Estimated by a model fitted to DFT

{"formula": "baddeleyite (ZrO2)", "case": "N on O's site next to a vacancy of Zr", "xc": "estimated HSE06", "remark": "shallow levels aren't counted", "-3/-5 thermodynamic level below the CBM [eV]": 2.07}
{"formula": "Si-I", "case": "Al substituting for Si and an empty Si lattice site side by side", "xc": "surrogate HSE06", "remark": "shallow levels aren't counted", "E_C − ε(0/-1) [eV]": 0.57}
{"formula": "wurtzite ZnO", "case": "As_O-Cu_Zn pair", "xc": "ML-estimated HSE06", "remark": "shallow levels aren't counted", "position of the 0/-1 level above the VBM [eV]": 1.81}
{"formula": "β-Ga2O3", "sg": "C2/m", "case": "Mo on Ga's site next to interstitial N", "xc": "ML-predicted HSE06", "binding energy (positive if they attract) (Mo_Ga(+2) + N_i(+2) → Mo_Ga–N_i(+4)) [eV]": -1.24}
{"formula": "4H-silicon carbide", "case": "Be at the Si position adjacent to vanadium at the Si position", "xc": "ML-predicted hybrid DFT (HSE06)", "binding energy of the complex (energy released on pairing) for (Be_Si–vanadium_Si)′ formed from Be_Si′ + vanadium_Si× [eV]": 1.14}